Surrogate-model predictions

The N–vacancy pair moving on the Si sublattice in 3C-silicon carbide (1- charge state) was studied in ML-estimated r²SCAN, where its migration barrier equals 5.83 eV.